Estimates for ideal, clean interfaces

ML-estimated r2SCAN+rVV10 run on platinum(111)/thortveitite-structured yttrium disilicate (111) interface (remark: this method failed a lab check: a work of adhesion's change between two substrates) finished: work of separation = 0.9 J/m²
ML-estimated r2SCAN+rVV10 run on monoclinic Co₂Al₉(101)/hexagonal lutetium(0001) finished: work of separation = 3.4 J/m²
ML-estimated r2SCAN+rVV10 run on cubic trivanadium silicide (110)/cubic sodium hydride (100) (remark: this method failed a lab check: work of separation) finished: work of separation = 1.1 J/m²
ML-estimated r2SCAN+rVV10 run on Pm-3m HoRh(110) on Fm-3m Au(100) finished: work of separation = 2.9 J/m²
ML-estimated r2SCAN+rVV10 run on Fm-3m Co2MnGa(100) on I-42d CuBS2(101) (remark: this method failed a lab check: work of separation) finished: work of separation = 2.3 J/m²
ML-estimated r2SCAN+rVV10 run on orthorhombic IrGe(001)/orthorhombic palladium diselenide (001) (remark: this method failed a lab check: work of separation) finished: work of separation = 1.2 J/m²
ML-estimated r2SCAN+rVV10 run on CuPd(110) on KCl(001) (rock salt structure) (remark: this method failed a lab check: a work of adhesion's change between two substrates) finished: work of separation = 0.5 J/m²
ML-estimated r2SCAN+rVV10 run on P63/mcm Sc5Si3(10-10) on Pm-3m RbAu(110) (remark: this method failed a lab check: work of separation) finished: work of separation = 1.5 J/m²
ML-estimated r2SCAN+rVV10 run on orthorhombic Cr₃C(011)/tetragonal Sr₃Ti₂O₇(001) (remark: this method failed a lab check: work of separation) finished: work of separation = 2.2 J/m²
ML-estimated r2SCAN+rVV10 run on hexagonal BaAg₅(0001)/rhombohedral CaSnF₆(112̄0) (remark: this method failed a lab check: work of separation) finished: work of separation = 0.8 J/m²
ML-estimated r2SCAN+rVV10 run on hexagonal Al₅C₃N(0001)/orthorhombic platinum tetrafluoride (110) finished: work of separation = 1.8 J/m²
ML-estimated r2SCAN+rVV10 run on cubic ZrRh₃(111)/monoclinic tantalum ditelluride (201̄) finished: work of separation = 1.9 J/m²
ML-estimated r2SCAN+rVV10 run on rhombohedral antimony(0001)/orthorhombic tin sesquisulfide (101) (remark: this method failed a lab check: work of separation) finished: work of separation = 0.2 J/m²
ML-estimated r2SCAN+rVV10 run on hexagonal tungsten diselenide (0001)/cubic zinc chromite (111) finished: work of separation = 0.4 J/m²
ML-estimated r2SCAN+rVV10 run on hexagonal zinc oxide (101̄0)/orthorhombic sodium magnesium fluoride (010) finished: work of separation = 1 J/m²
ML-estimated r2SCAN+rVV10 run on R-3m Bi4Se3(0001) on P-3m1 SrZn2P2(0001) (remark: this method failed a lab check: work of separation) finished: work of separation = 0.6 J/m²
ML-estimated r2SCAN+rVV10 run on hexagonal palladium silicide (101̄0)/orthorhombic tantalum monoboride (010) finished: work of separation = 4.4 J/m²
ML-estimated r2SCAN+rVV10 run on ruthenium(0001)/Pb-terminated tetragonal perovskite-structured lead titanate (100) interface (remark: this method failed a lab check: a work of adhesion's change between two substrates) finished: work of separation = 1.1 J/m²
ML-estimated r2SCAN+rVV10 run on tetragonal tin(100)/hexagonal copper aluminum oxide (112̄0) (remark: this method failed a lab check: work of separation) finished: work of separation = 0.6 J/m²
ML-estimated r2SCAN+rVV10 run on cubic hafnium nitride (100)/orthorhombic zirconium disilicide (010) finished: work of separation = 2.7 J/m²
ML-estimated r2SCAN+rVV10 run on hexagonal zirconium monotelluride (101̄1)/cubic lithium selenide (111) (remark: this method failed a lab check: work of separation) finished: work of separation = 0.7 J/m²
ML-estimated r2SCAN+rVV10 run on monoclinic zinc pyrovanadate (021)/orthorhombic yttrium scandate (100) finished: work of separation = 1.2 J/m²
ML-estimated r2SCAN+rVV10 run on cubic SrTl(111)/orthorhombic lanthanum gallate (110) (remark: this method failed a lab check: work of separation) finished: work of separation = 1.3 J/m²
ML-estimated r2SCAN+rVV10 run on hexagonal tantalum diboride (101̄1)/trigonal titanium disulfide (0001) (remark: this method failed a lab check: work of separation) finished: work of separation = 0.9 J/m²
ML-estimated r2SCAN+rVV10 run on hexagonal cobalt(101̄0)/rhombohedral MgPdF₆(011̄2) (remark: this method failed a lab check: work of separation) finished: work of separation = 1.8 J/m²
ML-estimated r2SCAN+rVV10 run on ruthenium aluminide (110)/Si-terminated A15-structured trimolybdenum silicide (110) interface (remark: this method has passed no lab check, and failed one on pairs that react) finished: work of separation = 4.2 J/m²
ML-estimated r2SCAN+rVV10 run on cubic cobalt disilicide (110)/cubic zirconium dodecaboride (110) finished: work of separation = 3.9 J/m²
ML-estimated r2SCAN+rVV10 run on orthorhombic barium indate (100)/cubic zinc gallate (100) finished: work of separation = 3.5 J/m²
ML-estimated r2SCAN+rVV10 run on rhombohedral Ga₃PO₇(112̄0)/monoclinic gadolinium niobate (110) finished: work of separation = 1.9 J/m²
ML-estimated r2SCAN+rVV10 run on monoclinic zirconium tritelluride (101̄)/hexagonal manganese antimonide (101̄0) finished: work of separation = 0.9 J/m²
ML-estimated r2SCAN+rVV10 run on rhombohedral NaErS₂(0001)/trigonal magnesium bromide (0001) finished: work of separation = 0.2 J/m²
ML-estimated r2SCAN+rVV10 run on iron(110)/N-terminated ε-Fe2N-structured ditantalum nitride (112̄1) interface (remark: this method has passed no lab check, and failed one on pairs that react) finished: work of separation = 3.3 J/m²